Approximate values from a learned model for materials that may not exist

With ML-r2SCAN, we obtain for cubic CuPd₁₀Ru (space group F4₁32) an absorption of a small sphere in water (700 to 1350 nm) of 2.5 μm²/μm³.